Neural-network predictions (not calculations)

Au$_2$CuCoAl$_6$ in I4$_1$/acd / ML-r2SCAN meta-GGA / B$_0$: 124 GPa
Pd$_3$CeBa$_4$O$_{12}$ in C2/m / ML-r2SCAN meta-GGA / electron effective mass: 15.7 m₀